Machine-learning estimates, not calculations

Q: What does surrogate r2SCAN+rVV10 give for a V3Si(100) [Pm-3n]/NdTe(100) [Fm-3m] junction?
A: The separation work is 2.58 J/m².

Q: What does surrogate r2SCAN+rVV10 give for a Ta2C(0001) [P-3m1]/TaB2(10-11) [P6/mmm] junction?
A: The separation work is 4.89 J/m².

Task: estimate the surrogate r2SCAN+rVV10 result for a PdCoO2(01-15) [R-3m]/Li(100) [Im-3m] junction.
Answer: separation work 3.59 J/m²

Task: estimate the surrogate r2SCAN+rVV10 result for a Ti3B4(001) [Immm]/PtIn2(111) [Fm-3m] junction.
Answer: separation work 2.19 J/m²

Q: What does surrogate r2SCAN+rVV10 give for Cu(111) on Na2O(111) (antifluorite structure) (remark: this method failed a lab check: a work of adhesion's change between two substrates)?
A: The ideal work of separation (W_sep) is 0.6 J/m².

Task: estimate the surrogate r2SCAN+rVV10 result for Pm-3m LuPd(100) on P-3m1 ZrSe2(0001) (remark: this method failed a lab check: work of separation).
Answer: separation work 2.19 J/m²

Task: estimate the surrogate r2SCAN+rVV10 result for a RbCl(100) [Fm-3m]/SrMg2Sb2(10-11) [P-3m1] junction.
Answer: separation work 0.42 J/m²

Q: What does surrogate r2SCAN+rVV10 give for Mo(110) on BaO(001) (rock salt structure) (remark: this method failed a lab check: a work of adhesion's change between two substrates)?
A: The ideal work of separation (W_sep) is 1.36 J/m².